The numbers that follow are not calculations or measurements: all are machine-learned estimates of what the specified method would give. Some random noise has been added.

Estimated pairing energy (isolated neutral defects minus neutral pair, positive if bound) for the 1NN complex of P substituting for O with the Ag-on-Ti substitution in rutile TiO2 (estimated HSE06): about 4.64 eV.
Note on a pair of adjacent defects in bulk hexagonal BN comprising S at a site normally held by N and the Cu interstitial: binding energy (drop in energy from two distant neutral defects to one neutral pair) with estimated HSE06 is 0.6 eV.
The neutral-state binding energy for an interstitial Nb atom paired with the Ag-on-Ge substitution at nearest-neighbour distance in SiGe, according to estimated HSE06, is about 2.0 eV.
Entry for the Cr(110)/rock salt-type LiCl(001) interface after the addition of 1.4e15 C atoms per square centimetre (remark: not checked against measurements): estimated r2SCAN relaxed work of adhesion = 0.1 J/m².
Going by estimated HSE06, the pair stabilization energy (energy saved by combining two neutral defects into a neutral complex) for the first-neighbour pair formed by Li on the Si sublattice and Cr substituting for Si in SiGe should be 0.90 eV.
Q: What is the estimated r2SCAN segregation energy (best interface site versus semiconductor bulk, negative values favour pile-up) for a single C interstitial sitting between the Sc3Si5 film and the Ge(001) surface (remark: an idealized interface)? A: about -2.25 eV.
For interstitial Ag at an interface site in the TaRu/Si(111) stack (remark: an idealized interface), estimated r2SCAN gives the interfacial segregation energy as -2.2 eV.
For In(101) on Hf-ended aluminium diboride-type HfB2(0001) with Cr at an areal density of 11.8 nm^-2 where the two meet (remark: not checked against measurements), the relaxed work of separation (impurity left on the energetically preferred surface) at the estimated r2SCAN level of theory is about 2.84 J/m².
Using estimated HSE06, we find that the association energy (energy released on pairing, with all species neutral) for Ge containing the Sr_Ge substitutional defect and one vanadium atom in place of a host Ge atom as nearest neighbours is about 2.47 eV.
When Ni substituting for Si and a single C atom replacing Ge in adjacent positions in the SiGe lattice is treated with estimated HSE06, the pair binding energy (energy of the isolated neutral defects minus that of the neutral pair) is 0.5 eV.
With exchange and correlation described by estimated HSE06, the pairwise binding energy for a complex of H at a site normally held by O and W at a site normally held by Zr at nearest-neighbour separation in ZrSiO4 (remark: all defects neutral) is 0.2 eV.
This section concerns Al(001) on ZrO2(100) (polar orthorhombic hafnia structure) with S at 7.8 atoms per nm² between them (remark: not checked against measurements), whose relaxed work of separation (impurity left on the energetically preferred surface) in estimated r2SCAN is about 0.5 J/m2.
Method: estimated r2SCAN; property: interface segregation energy; structure: a substitutional Se atom at the Na/SiGe(110) interface (remark: an idealized interface); value: -2.7 eV.
System: SiGe, ordered as zinc blende (the real alloy is random) containing an extra Ru atom between lattice sites and C at a site normally held by Ge as nearest neighbours; functional: estimated HSE06; association energy (energy released on pairing, with all species neutral): 0.9 eV.
For the pair dissociation energy (energy needed to split the neutral pair into isolated neutral defects) for a substitutional B atom and interstitial vanadium on neighbouring sites in Si, the estimated HSE06 value is 1.8 eV.
